Machine-learning estimates, not calculations

## film of TbHg(111) [Pm-3m] on ThN(100) [Fm-3m]
surrogate r2SCAN+rVV10 results
work of separation (WoS): 2.02 J/m2

## film of BaSnF6(01-12) [R-3] on TbN(100) [Fm-3m]
surrogate r2SCAN+rVV10 results
work of separation (WoS): 1.13 J/m2